Estimated by a model fitted to DFT

rhombohedral LaAlO3, empty Al lattice site with a single Al vacancy as its nearest neighbour / estimated HSE06 / complex binding energy, v_Al(-1) + v_Al(0) → v_Al–v_Al(-1) 1.06 eV